Rough figures, taken from calculations and perturbed at random

approximate HSE06 predicts that Ta on Sn's site next to a vacancy of Sn in tetragonal rutile SnO2 (remark: Ta_Sn–v_Sn(+2) can rearrange into a lower defect; the host may rearrange around Ta_Sn–v_Sn(+2); a lower state of Ta_Sn–v_Sn(+2) may be missing; Ta_Sn–v_Sn(+1) can rearrange into a lower defect; the host may rearrange around Ta_Sn–v_Sn(+1); Ta_Sn–v_Sn can rearrange into a lower defect) has a location of ε(+2/+1) above the valence band edge of 1.02 eV.